# Values estimated by a neural network

crystal	space group	method	Young's modulus [GPa]
V2Mn2Fe2SnSi	P2221	ML-r2SCAN	165